Predictions of a model fitted to DFT:

According to ML-r2SCAN+rVV10, LaSbBi (Pnma) has an unscreened plasma frequency of 2.79 eV.